# Properties predicted by machine learning for possibly hypothetical materials

crystal & functional & remark & Young's modulus [GPa] \\
\hline
amorphous Zr–Si–B–Te (36 at.% Zr, 18 at.% Si, 12 at.% B and 34 at.% Te) & ML-r2SCAN & a learned potential made the glass; the modulus is about 15% above a fully relaxed glass's & 54 \\
amorphous Pb38Te40Se22 & ML-r²SCAN+rVV10 & a learned potential made the glass & 22.7 \\